# Surrogate-model predictions for real and hypothetical materials

Formula, Theory, Remark, Electron barrier [eV]
a-B0.6Zn0.4O0.79N0.34/4H-SiC, ML-r2SCAN with hybrid band edges, a learned potential made the glass; this method failed a lab check, 1.06
amorphous Tb0.9Zr0.1O1.55 on GaAs, ML-r2SCAN with hybrid band edges, a learned potential made the glass; this method failed a lab check; 4f levels left out, 1.74
amorphous V0.7Ta0.3O2.5 on monolayer MoS2, ML-r2SCAN with hybrid band edges, a learned potential made the glass; this method failed a lab check, 0.23
a-AlPO4/InP, ML-r2SCAN with hybrid band edges, a learned potential made the glass; this method failed a lab check, 4.48
amorphous Y0.7Ti0.3O1.2N0.3 on Ge, ML-r2SCAN with hybrid band edges, a learned potential made the glass; this method failed a lab check, 1.93
a-Zr0.9Hf0.1O2/InGaSb2, ML-r2SCAN with hybrid band edges, a learned potential made the glass; this method failed a lab check, 2.43
a-Ba0.5Si0.5O1.09N0.27/4H-SiC, ML-r2SCAN with hybrid band edges, a learned potential made the glass; this method failed a lab check, 1.12
a-Si0.9B0.1O0.78N0.78/4H-SiC, ML-r2SCAN with hybrid band edges, a learned potential made the glass; this method failed a lab check, 2.44
amorphous Zr0.8Zn0.2O1.8 on GaN, ML-r2SCAN with hybrid band edges, a learned potential made the glass; this method failed a lab check, 1.36
a-Ga0.6Er0.4O1.5/MoTe2 monolayer, ML-r2SCAN with hybrid band edges, a learned potential made the glass; this method failed a lab check; 4f levels left out, 0.98
a-ErScS3/4H-SiC, ML-r2SCAN with hybrid band edges, a learned potential made the glass; this method failed a lab check; 4f levels left out, 0.01
a-Hf0.8Sc0.2O1.38N0.35/4H-SiC, ML-r2SCAN with hybrid band edges, a learned potential made the glass; this method failed a lab check, 0.33
a-Zn0.8Si0.2O0.87N0.22/4H-SiC, ML-r2SCAN with hybrid band edges, a learned potential made the glass; this method failed a lab check, -1.06
a-Ba0.7Lu0.3O1.15/GaN, ML-r2SCAN with hybrid band edges, a learned potential made the glass; this method failed a lab check, 1.03
amorphous Ga0.6Ca0.4O1.11N0.12 on 4H-SiC, ML-r2SCAN with hybrid band edges, a learned potential made the glass; this method failed a lab check, -0.74
a-Y0.6Nd0.4O1.29N0.14/GaN, ML-r2SCAN with hybrid band edges, a learned potential made the glass; this method failed a lab check; 4f levels left out, 1.22